Estimates from a network trained on simulations for possibly hypothetical materials (not first-principles results).

ML-r2SCAN run on Ti₅Be₄Ru (space group I4/m) finished: CIE 1976 lightness = 78
ML-r2SCAN run on Hf₅V₁₂NiSn (space group Cm) finished: CIE 1976 lightness = 80
ML-r2SCAN run on Cu6ZnGe (space group I4/mmm) finished: CIE 1976 lightness = 85
ML-r2SCAN run on TmPt₃Si₂ (space group P3̄m1) finished: CIE 1976 lightness = 77
ML-r2SCAN run on Ho2CoGe2 (space group P4/mbm) finished: CIE 1976 lightness = 73
ML-r2SCAN run on Sr₂As₃Sn (space group Pmm2) finished: CIE 1976 lightness = 66
ML-r2SCAN run on Ba₃Sb₂O₇ (space group I4/mmm) finished: CIE 1976 lightness = 31
ML-r2SCAN run on Sr4Si9NiSnRh (space group C2/m) finished: CIE 1976 lightness = 76
ML-r2SCAN+rVV10 run on La₃As₂S (space group P3̄m1) finished: CIE 1976 lightness = 61
ML-r2SCAN run on BiZrRuAg (space group F-43m) finished: CIE 1976 lightness = 77
ML-r2SCAN run on Sc₆Ag₂₁Pt₇SeS₃₃ (space group I4̄2m) finished: CIE 1976 lightness = 61
ML-r2SCAN run on La₂HfZrP₄ (space group P2/m) finished: CIE 1976 lightness = 65
ML-r2SCAN run on Co₆Tc₃Sn₁₂Ir₅ (space group I4/mmm) finished: CIE 1976 lightness = 75
ML-r2SCAN run on BaTi4Ni5 (space group P4/mmm) finished: CIE 1976 lightness = 74
ML-r2SCAN run on AgCuHf₂S₄ (space group P3̄m1) finished: CIE 1976 lightness = 64
ML-r2SCAN run on AgPrAl (space group P-62m) finished: CIE 1976 lightness = 80
ML-r2SCAN run on MnNi4 (space group Immm) finished: CIE 1976 lightness = 83
ML-r2SCAN run on Au₇InTl₂ (space group I4/mmm) finished: CIE 1976 lightness = 89
ML-r2SCAN run on Ta₄GeMn (space group P4/mmm) finished: CIE 1976 lightness = 80
ML-r2SCAN+rVV10 run on CoPt₂Te₆ (space group P3̄1m) finished: CIE 1976 lightness = 80
ML-r2SCAN run on Ti₇Mn₈Ga (space group R3m) finished: CIE 1976 lightness = 77
ML-r2SCAN run on Li₉Al₇CrGe₁₀Rh (space group F4̄3m) finished: CIE 1976 lightness = 70
ML-r2SCAN run on ZrMnRu₂ (space group P4/mmm) finished: CIE 1976 lightness = 77
ML-r2SCAN+rVV10 run on VMo3C2S2O4 (space group P-6m2) finished: CIE 1976 lightness = 66
ML-r2SCAN run on La₂NiTi₃In₂ (space group P3m1) finished: CIE 1976 lightness = 78
ML-r2SCAN run on Ta₂AlCo₂Ni₄W₄ (space group P3̄m1) finished: CIE 1976 lightness = 79
ML-r2SCAN run on Y₅Ir₄Au (space group P312) finished: CIE 1976 lightness = 78
ML-r2SCAN run on TiCrB4 (space group P6/mmm) finished: CIE 1976 lightness = 77
ML-r2SCAN run on TiAu3 (space group I4/mmm) finished: CIE 1976 lightness = 75
ML-r2SCAN run on AgNbSe₂ (space group P6₃/mmc) finished: CIE 1976 lightness = 65
ML-r2SCAN run on Y₆TiS₈ (space group Fm3̄m) finished: CIE 1976 lightness = 63
ML-r2SCAN run on Pd2Ni9Pt (space group P4/mmm) finished: CIE 1976 lightness = 87